MgBeSi₂N₄ (I4̄) was studied in ML-DFT-r2SCAN, where its formation energy per atom equals -1.28 eV atom⁻¹.